Estimated by a model fitted to DFT

Crystal & Method & Remark & Result \\
\hline
hexagonal Hf$_{3}$Al$_{3}$C$_{5}$(0001) on a cubic RbGeI$_{3}$(110) substrate & estimated r2SCAN+rVV10 & this method failed a lab check: work of separation & work of separation (WoS) 1.27 J m-2 \\
P63/mcm Hf5Ge3(10-10) on Pm-3m CoAl(110) & estimated r2SCAN+rVV10 & - & work of separation (WoS) 4.06 J m-2 \\
Pbca ZnAs(001) on P42/nmc ZrO2(001) & estimated r2SCAN+rVV10 & - & work of separation (WoS) 0.79 J m-2 \\
hexagonal SrAg$_{5}$(10$\bar{1}$0) on a cubic Li$_{3}$Sb(100) substrate & estimated r2SCAN+rVV10 & this method failed a lab check: work of separation & work of separation (WoS) 1.18 J m-2 \\
tetragonal BaNb$_{4}$O$_{6}$(001) on a rhombohedral Ge$_{4}$As$_{2}$Te$_{7}$(0001) substrate & estimated r2SCAN+rVV10 & this method failed a lab check: work of separation & work of separation (WoS) 0.7 J m-2 \\
Fd-3m HfW2(100) on Fd-3m YRh2(100) & estimated r2SCAN+rVV10 & - & work of separation (WoS) 5.89 J m-2 \\
trigonal HfTe$_{2}$(0001) on a phase III KNO$_{3}$(11$\bar{2}$0) substrate & estimated r2SCAN+rVV10 & this method failed a lab check: work of separation & work of separation (WoS) 0.21 J m-2 \\
rhombohedral Bi(0001) on a rutile IrO$_{2}$(100) substrate & estimated r2SCAN+rVV10 & - & work of separation (WoS) 0.95 J m-2 \\
monoclinic In$_{6}$S$_{7}$(100) on a rhombohedral Ca$_{2}$AsI(0001) substrate & estimated r2SCAN+rVV10 & - & work of separation (WoS) 0.26 J m-2 \\
R-3c LaCuO3(01-12) on Pm-3m CoGa(110) & estimated r2SCAN+rVV10 & - & work of separation (WoS) 3.24 J m-2 \\
tetragonal Ga$_{2}$AsP(100) [zincblende (110)] on an orthorhombic LaScO$_{3}$(100) substrate & estimated r2SCAN+rVV10 & - & work of separation (WoS) 1.43 J m-2 \\
Td-TaIrTe$_{4}$(001) on a bct Pa(110) substrate & estimated r2SCAN+rVV10 & - & work of separation (WoS) 1.51 J m-2 \\
Be(0001)–TaN-terminated ε-Fe2N-type Ta$_{2}$N(10$\bar{1}$1) interface & estimated r2SCAN+rVV10 & this method has passed no lab check, and failed one on pairs that react & interfacial cleavage energy 2.66 J m-2 \\
rhombohedral B$_{6}$P(10$\bar{1}$1) on a CaFe2O4-type SrY$_{2}$O$_{4}$(101) substrate & estimated r2SCAN+rVV10 & - & work of separation (WoS) 1.88 J m-2 \\
hexagonal Ta$_{3}$AlC$_{2}$(0001) on a cubic BaMoO$_{3}$(110) substrate & estimated r2SCAN+rVV10 & - & work of separation (WoS) 2.68 J m-2 \\
α-Al(110) on a rhombohedral BaTiF$_{6}$(11$\bar{2}$0) substrate & estimated r2SCAN+rVV10 & this method failed a lab check: work of separation & work of separation (WoS) 0.47 J m-2 \\